Estimated by a model fitted to DFT

polar orthorhombic HfO2 in Pca2_1, no. 29, silver on the hafnium site neighboring scandium on the hafnium site / ML-hybrid DFT (HSE06) (remark: shallow levels aren't counted) / E(+1/0) - E_VBM 0.59 eV